Estimates, from a fitted model

For each compound: ML-estimated bandgap [electron volts]; ML-estimated modulus of elasticity [gigapascals]
H6PdI6O20 is 1.98, 37.6
SeOOs is 0.99, 255
DyBr0.6Cl2.4 is 5.54, 28.2
CoI3O9 is 3.08, 53
Ge0.7Ti0.3O2 is 3.46, 269
Rb2Ca(WO3)2 [R-3m] is 1.07, 143
Ti0.86Zr0.14PbO3 is 3.73, 109
NiSi4As4 [P1] is 0.97, 126
Cs4Ag0.3Cu2.7Bi9S17 is 0.65, 46.4
CsTbSiSe4 is 2.68, 30.6
K6PS5Br is 3.28, 21.3
ErTiVO6 is 2.85, 146
Al0.97Ga0.03Br [Cmcm] is 2.12, 30.8
Br3CdK [Pnma] is 4.04, 24.5
Ba2InPO6 is 3.97, 189
NdHO2 is 5.08, 105